Machine-learning estimates, not calculations

Calculations on interstitial O and a single W atom replacing Hf on neighbouring sites in HfO2 [Pca21] with ML-predicted HSE06 yield an energy lowering upon pairing, W_Hf(+1) + O_i(-2) → W_Hf–O_i(-1) of 0.71 eV.